Machine-learning estimates, not calculations

A nearest-neighbor pair of a N atom at an interstitial site and an extra, interstitial Cl atom in wurtzite AlN was studied in surrogate HSE06, where its charge-conserving binding energy for Cl_i(+1) + N_i(-1) → Cl_i–N_i(0) equals 2.11 eV.
A complex of germanium substituting for gallium and interstitial gallium in monoclinic Ga2O3 was studied in ML-predicted HSE06 (remark: shallow levels aren't counted), where its transition level above valence band (+4/+2) equals 3.11 eV.
Within surrogate r2SCAN, migration of interstitial Si in GaP (F-43m) (zinc-blende, charge 0) is found to have an activation energy for migration of 0.76 eV.
Within ML-predicted HSE06, a nearest-neighbor pair of a Mn atom at an interstitial site and an As atom occupying a N site in Si2N2O (Cmc21) (remark: shallow levels aren't counted) is found to have a +2/+1 level relative to the VBM of 1.86 eV.
Within surrogate HSE06, a Cr_i interstitial paired with an O_i interstitial in α-quartz SiO2 is found to have a pair binding energy (Cr_i(+1) + O_i(0) → Cr_i–O_i(+1)) of 2.47 eV.
Interstitial Be next to interstitial Hf in monoclinic HfO2 was studied in ML-estimated HSE06, where its binding energy (positive if they attract) (Be_i(0) + Hf_i(-1) → Be_i–Hf_i(-1)) equals 1.26 eV.
Within ML-HSE06, the nearest-neighbour pair of P on the In sublattice and substitutional Mn on the In site in crystalline InGaZnO4, with Ga and Zn ordered in rows is found to have a binding energy of the 0 complex of 0.2 eV.
Cl on N's site next to Zn on Ga's site in alpha-GaN was studied in surrogate HSE06, where its complex binding energy with E_F at mid-gap equals 1.54 eV.